Within ML-r²SCAN, hexagonal B8 Ti3 W4 [P6_3/m, #176] is found to have a sunlight absorbed by an opaque piece of 41 %.
tetragonal H3 Li1 S2 [I4/mcm, #140] was studied in ML-r²SCAN+rVV10 shifted to the HSE06 gap, where its birefringence at 589 nm equals 0.11.
Within ML-r²SCAN, orthorhombic Ga1 Se3 Th2 [Imm2, #44] is found to have a cohesive energy of 5.3 eV/atom.
Within ML-r²SCAN+rVV10, a CsCuO(100)/rhombohedral LaAlO3(10-14) junction is found to have an interface dipole of -1.7 eV.